HfV3C4 (No. 221), neutral hafnium monovacancy, Hf-rich by ML-r²SCAN -> formation energy E_f 4.3 eV